formula	space group	system	method	result
FeTeO3	#118	300 K	ML-r2SCAN+U	phonon frequency at which cumulative κ_lat reaches 50% of the total 44.8 cm⁻¹
PtLa2SbO6	#87	-	ML-r²SCAN	ε″ (interband, 1.5 eV) 1.11